Neural-network predictions for materials that may not exist (not calculations).

Compound, Symmetry, Method, Single-crystal elastic constant C11 [GPa]
cubic MoYFeGe, F-43m, ML-r²SCAN, 193
tetragonal Zr3Mn4In, P4/mmm, ML-r²SCAN, 149
monoclinic BiPd8P2, C2/m, ML-r²SCAN, 199
rhombohedral Au2Sc2La2CaSe8, R3m, ML-r2SCAN+rVV10, 86
ScTaPd6, P4/mmm, ML-r²SCAN, 290
Ge2ZnGa2, P-3m1, ML-r²SCAN, 110
triclinic BaMoO6Se, P-1, ML-r²SCAN, 104
tetragonal MoInSc3La2C3, P4/mmm, ML-r²SCAN, 221
monoclinic In2BaP2, P21/m, ML-r²SCAN, 84
orthorhombic ZnPt2Ti3, Pmma, ML-r²SCAN, 263
rhombohedral LaCaPTe, R3m, ML-r2SCAN+rVV10 and r2SCAN, 101
HfMn7Ge9Ir7, P2/m, ML-r²SCAN, 240
monoclinic LaBaF5, C2/c, ML-r2SCAN+U, 129
rhombohedral Mn3Ge2, R-3m, ML-r²SCAN, 176
orthorhombic Ga9Zn2Dy3, Immm, ML-r²SCAN, 145
tetragonal Ir24Fe4CrV3, P4/mmm, ML-r²SCAN, 503
hexagonal Ti4GeC2S, P-6m2, ML-r²SCAN, 321
tetragonal Fe5Pa2C3, P4/mbm, ML-r²SCAN, 286
tetragonal Sc2CaSi4Zn, P4/mmm, ML-r²SCAN, 162
orthorhombic Zn2In4Ca, Cmmm, ML-r²SCAN, 62
orthorhombic Ca2Se, Fmm2, ML-r2SCAN+rVV10, 67
cubic AlAu6Ca12, Im-3, ML-r²SCAN, 49
PrBi2O4Cl, P4/mmm, ML-r²SCAN, 170
tetragonal RhZnSrSi2, I-4m2, ML-r²SCAN, 167